Estimated by a model fitted to DFT

1. Ti₂AlN(0001)/TiAl₃(001): surrogate r2SCAN+rVV10 work of interfacial separation 4.53 J/m2
2. F-43m InP(100) on Fm-3m RbF(100): surrogate r2SCAN+rVV10 work of interfacial separation 0.46 J/m2
3. I-42d AgAlTe2(103) on R3m MoS2(0001): surrogate r2SCAN+rVV10 work of interfacial separation 0.21 J/m2
4. Nb₅Se₄(110)/BaI₂(101): surrogate r2SCAN+rVV10 (remark: this method failed a lab check: work of separation) work of interfacial separation 0.59 J/m2
5. V₂C(110)/LuRh₂(110): surrogate r2SCAN+rVV10 work of interfacial separation 5.28 J/m2
6. rhombohedral LaAlO₃(112̄0)/Lu₂O₃(110): surrogate r2SCAN+rVV10 work of interfacial separation 1.81 J/m2
7. I41/amd YSi2(101) on P-62m CaP(10-10): surrogate r2SCAN+rVV10 (remark: this method failed a lab check: work of separation) work of interfacial separation 1.75 J/m2
8. Nd₂S₃(101)/KHoS₂(101̄4): surrogate r2SCAN+rVV10 work of interfacial separation 0.8 J/m2
9. Ni(100)/Zr₂Se(110): surrogate r2SCAN+rVV10 work of interfacial separation 4 J/m2
10. Pt₃Ge(101)/CuAl₂(211): surrogate r2SCAN+rVV10 work of interfacial separation 3.59 J/m2
11. FeNi₃(110)/Ti₃Ge(110): surrogate r2SCAN+rVV10 work of interfacial separation 4.35 J/m2
12. LaBi(100)/Ba₂ZnN₂(001): surrogate r2SCAN+rVV10 (remark: this method failed a lab check: work of separation) work of interfacial separation 0.65 J/m2
13. Ti(0001) coating on PbF₂(110) (fluorite type): surrogate r2SCAN+rVV10 (remark: this method failed a lab check: a work of adhesion's change between two substrates) work of separation (WoS) 2.84 J/m2
14. P63/mmc Hf(10-10) on P6222 NbSi2(0001): surrogate r2SCAN+rVV10 work of interfacial separation 4.06 J/m2
15. Cu₃Sn(100)/NbIr₃(111): surrogate r2SCAN+rVV10 work of interfacial separation 4.07 J/m2
16. P6422 TaSi2(10-10) on P4/nmm NdOCl(001): surrogate r2SCAN+rVV10 (remark: this method failed a lab check: work of separation) work of interfacial separation 0.73 J/m2
17. Ca(111)/Ba₃V₂O₈(0001): surrogate r2SCAN+rVV10 (remark: this method failed a lab check: work of separation) work of interfacial separation 0.71 J/m2
18. NbRh₃(110)/Co₂FeGa(100): surrogate r2SCAN+rVV10 work of interfacial separation 5.08 J/m2
19. Cr₃C₂(101)/AlAs(110): surrogate r2SCAN+rVV10 (remark: this method failed a lab check: work of separation) work of interfacial separation 2.27 J/m2
20. Fm-3m MgO(100) on I-42d CdSiAs2(101): surrogate r2SCAN+rVV10 work of interfacial separation 0.26 J/m2
21. Dy(101̄1)/hexagonal La(0001): surrogate r2SCAN+rVV10 work of interfacial separation 1.88 J/m2
22. Cmcm TiSi2(021) on Fm-3m HoAs(100): surrogate r2SCAN+rVV10 work of interfacial separation 1.32 J/m2
23. Mo(100)/Pd₃Sn(110): surrogate r2SCAN+rVV10 work of interfacial separation 4.23 J/m2
24. Cmcm CaAg(001) on P-3m1 MgI2(0001): surrogate r2SCAN+rVV10 (remark: this method failed a lab check: work of separation) work of interfacial separation 0.27 J/m2